# Surrogate-model predictions for known or invented materials

ML-r2SCAN+rVV10 run on C28H24Cd2As6O12 [P-1] finished: hole mass = 8.1 m_e
ML-r2SCAN+rVV10 with HSE06 band edges run on TaN(100) contact to ML BiOCl (remark: this method failed a lab check) finished: electron barrier = -0.64 eV
ML-r²SCAN run on Ca-doped Al at 500 K finished: free energy of segregation to grain boundaries = -1.11 eV
ML-r²SCAN run on ZnI2 [P3_121] finished: electron effective mass = 0.61 electron masses
ML-HSE06 run on GeTe2O6(100) [C2/c], from the bulk band edges finished: ionization energy = 7.47 eV
ML-r2SCAN+rVV10 run on bilayer Mg3Si4O10(OH)2 (remark: this method failed a lab check) finished: work of separation = 0.247 J/m²
ML-r2SCAN and HSE06 run on LaAlO3 [R-3c] finished: static dielectric constant = 25.9
ML-r²SCAN run on Si(SeO3)2(100) [P2_1/c] finished: ionization energy = 8.06 eV